ML estimates for known or invented materials (not calculations)

the NiSi2(111)/1L-SnS junction was studied in ML-r2SCAN+rVV10 with HSE06 band edges (remark: this method failed a lab check), where its electron barrier equals 1.02 eV.
Within ML-r2SCAN+rVV10 with HSE06 band edges, the W(110)/1L-SnSe junction (remark: this method failed a lab check) is found to have an electron barrier of 0.74 eV.
Within ML-r2SCAN+rVV10 with HSE06 band edges, the NbN(100)/1L-h-BN junction (remark: this method failed a lab check) is found to have an electron barrier of 1.30 eV.
Within ML-r2SCAN+rVV10 with HSE06 band edges, the Mo(110)/1L-GeS junction (remark: this method failed a lab check) is found to have an electron barrier of 1.04 eV.
Within ML-r2SCAN+rVV10 with HSE06 band edges, monolayer PtSe2 on RhTe2 (remark: this method failed a lab check) is found to have an electron barrier of 0.83 eV.
monolayer BiOCl on Ti2CCl2 was studied in ML-r2SCAN+rVV10 with HSE06 band edges (remark: this method failed a lab check), where its electron barrier equals 0.04 eV.
Within ML-r2SCAN+rVV10 with HSE06 band edges, the TiN(100)/1L-WS2 junction (remark: this method failed a lab check) is found to have an electron barrier of 0.12 eV.
the Ti2CCl2/1L-WSSe (Se side down) junction was studied in ML-r2SCAN+rVV10 with HSE06 band edges (remark: this method failed a lab check), where its electron barrier equals 1.45 eV.